Surrogate-model predictions

ML-predicted HSE06 run on wurtzite AlN, As on N's site next to Si on Al's site (remark: shallow levels aren't counted) finished: ε(+1/-1) referenced to the valence band edge = 5.07 eV